Surrogate-model predictions

crystal, symmetry, system, method, remark, result
monoclinic HfO2, -, W substituting for Hf beside a W atom occupying a Hf site, ML-predicted HSE06, shallow levels aren't counted, depth of the +4/+3 level below the CBM 3.35 eV
rutile SnO2, -, nearest-neighbor pair of Mg replacing a Sn atom and Ca at a Sn site, ML-predicted HSE06, shallow levels aren't counted, transition level above valence band (+1/0) 0.26 eV
zinc-blende GaAs, -, complex of the Y-on-Ga substitution and the O_As substitutional defect at nearest-neighbour separation, ML-predicted HSE06, shallow levels aren't counted, +1/-1 transition level relative to the CBM (downward) 0.46 eV
ZnTe, F-43m, "Se substituting Te and migrating via a Te vacancy in the -2 charge state, zinc-blende", estimated r2SCAN, -, energy barrier for diffusion (excluding formation) 2.19 eV